ML-DFT (r2SCAN) gives an amorphous SiO2/HfO2 stack with an oxide layer whose cations are 75% beryllium and 25% gallium (remark: a learned potential made the glass; this method failed a lab check; the HfO2 is largely crystalline) a threshold voltage shift of 0.136 V. an ML model of the study of adsorption in HSE06+D4 (starting from r²SCAN's structures) gives the (101) facet of HfNiGe in #62 a HSE06+D4 adsorption energy of oxygen of -2.51 eV. ML-r²SCAN+rVV10 with HSE06 band edges predicts that ζ-Fe2N-type W2C(010) on β-ZrMo2O8(20-1) (remark: this method failed a lab check) has an n-type SBH of 0.59 eV. ML-DFT (r2SCAN) gives Sc2RuB6 in #38 a modulus of rigidity of 199 GPa. ML-r²SCAN+rVV10 gives bilayer Li3TeO3(OH) (remark: this method failed a lab check) a work of separation of 0.290 J/m2. ML-hybrid DFT (HSE06) gives Cs2KRbLi4Te4 in P21 an estimated electronic band gap of 3.06 eV. ML-DFT (r2SCAN) gives tellurium in aluminum at 700 K a grain boundary segregation free energy of -1.08 eV. ML-r²SCAN+rVV10 predicts that one gallium and one gold atom with their lattice sites swapped in AuGa5Se8 in #111 (charge: 0) has a total energy change on exchanging the positions of two nearby atoms of -0.02 eV.